Estimates, from a fitted model

Columns: ML-estimated C33 [GPa]; ML-estimated melting point T_m [K]
Ce₂IrAl₄Ge₂ 157, 1684
AlP₀.₀₅N₀.₉₅ 361, 2557
HfPtSeO₃ 265, 1652
Ir0.39Ti0.61O2 450, 1789
Cs₉NiPb₂Cl₁₅ 29.0, 847
Re₀.₉Cr₀.₁ 589, 2893
CsAlSe2 36.4, 1139
NdRu₉Fe₄Ge₆ 326, 1609
VGa₃ 229, 1230
Ce₀.₁Ti₀.₉Mn₂ 212, 1639
Cu₂Pt₂PbNF₁₃ 52, 683
AlPdO₂ 604, 2005
Cd₀.₀₄In₀.₉₆ 54, 400
ScSeH 165, 1624
Si2Br2O3 32.8, 674
BaCl2F8 31.8, 357
ZrN₂ (P6₂22, No. 180) 525, 2372
CCo₂ErSi₂ 288, 1806
Ta0.23Fe0.77 297, 1838
SrMn₃Br₄F₄ 46.6, 1019
ErAsO₄ 346, 1948
Sn₁₃Ir₃ 156, 1112
Ga₆TeSe₁₂ 59, 1060
Ca₃Y₂SO₅ 179, 2195
Mg₀.₉₉Mn₀.₀₁O₂H₂ 48.8, 1013
Gd3AsS3 (R3m) 124, 2099
CuZn₆ 160, 795
Gd₂TeF₄ (R-3m, No. 166) 113, 1653
NaAg₃Cr₂O₈ 92, 887
Li₀.₃TaSe₀.₀₁S₁.₉₉ 89, 1650
MgClF 67, 1158